W$_3$Ir (Pm-3n, cubic) by ML-DFT-r2SCAN => hydrostatic bulk modulus 328 GPa